At the ML-DFT (r2SCAN) level, the (1 1 0) surface plane of radium cerium oxide Ra6CeO8 (space group Fm-3m) shows a surface energy of 0.56 J/m².
At the ML-r²SCAN+rVV10 level, the (1 0 2) surface plane of CdTl2SnBi4 intermetallic (space group I-42m) shows a surface energy of 0.40 J/m².
According to ML-r²SCAN+D4, the (11-20) surface of Bi2PbSe4 (space group R3m) has a surface energy of 0.54 J/m².
According to ML-r²SCAN+rVV10, the (1 1 0) surface plane of PrRhCo intermetallic (space group F-43m) has a surface energy of 1.41 J/m².